Estimates from a network trained on simulations for real and hypothetical materials (not simulated directly):

Crystal, Symmetry, Case, Functional, Remark, Result
amorphous Al38Ti26Si18Mo18 oxide, -, -, ML-r²SCAN+rVV10, a learned potential made the glass, density 3.61 g/cm³
Fm-3m PbS(111) on P-3m1 MgO2H2(0001), -, -, ML-r²SCAN+rVV10 with HSE06 band edges, -, valence offset (film less substrate) 3.09 eV
molybdenum sulfide (MoS5), Cmcm, -, ML-rev-vdW-DF2, -, estimated band gap 0.00 eV
Sc3Pt3Pd2B, Pmc21, -, ML-DFT (r2SCAN), -, bulk modulus 161 GPa
yttrium vanadium nitride (YVN2), P6_3/mmc, N_i, ML-r²SCAN with HSE06 band edges, further charges may be stable, transition level above valence band (+1/0) 0.28 eV
indium molybdenum palladium fluoride (In5Mo6Pd3F39), R3, (10-10)-oriented surface, ML-r²SCAN+D4, -, ionization energy 6.84 eV
Au (001) in contact with rock salt-type TaC (001), -, -, ML-r²SCAN+rVV10, this method failed a lab check, work of separation 2.04 J/m²
amorphous Al75Hf25 oxynitride with 14% N, -, -, ML-r²SCAN+rVV10, a learned potential made the glass, Young's modulus 164 GPa
non-crystalline Si0.57La0.3Y0.09Sr0.04O1.4N0.25, -, -, ML-DFT (r2SCAN), a learned potential made the glass, estimated gap with tail states 3.68 eV
strontium mercury sulfide (SrHgS2), R-3m, -, ML-r²SCAN and r²SCAN+rVV10, -, static dielectric constant 6.49
SrLaAgSe2S, Cmcm, -, ML-r²SCAN+rVV10, -, estimated band gap 1.87 eV
GaLa3B2O9, P-3m1, -, ML-DFT (r2SCAN), -, shear modulus 98 GPa